Formula & Space group & System & Method & Remark & Result \\
\hline
HfTi3N & Pm, no. 6 & V_N[0] center, N-rich & ML-r2SCAN & - & formation energy 4.57 eV \\
SnS2(0001)/RuTe2(111) interface & - & - & ML-r2SCAN+rVV10 with HSE06 band edges & - & valence offset (film less substrate) -0.99 eV \\
Ca2V2BiPO11 & P-1, no. 2 & Vac_Bi center, in the growth that favours it most & ML-r2SCAN with HSE06 band edges & further charges may be stable & formation energy with Fermi level in mid gap 2.76 eV \\
R-3m NaErS2(10-14) on F-43m AlAs(110) & - & - & ML-r2SCAN+rVV10 & this method failed a lab check & work of separation 0.67 J/m² \\
Zn0.81P0.19O1.29 glass & - & - & ML-r2SCAN+rVV10 & a learned potential made the glass & formation energy -1.88 eV/atom \\
Hg0.375Cd0.125Mg0.5Te/Hg0.3125Cd0.6875Te heterojunction, pseudomorphic on MgTe(110) & - & - & ML-HSE06 with spin–orbit coupling & this method failed a lab check & hole barrier from the first layer into the second -0.32 eV \\
Ca2ZrO4 & C2/m, no. 12 & - & ML-r2SCAN & - & mean electron effective mass 0.85 electron masses \\
LaAl0.25Sc0.75O3/KTaO3 heterojunction, pseudomorphic on SrTiO3(001) & - & - & an ML model of a dielectric-dependent hybrid with spin–orbit coupling & this method failed a lab check & electron barrier from the first layer into the second -2.77 eV \\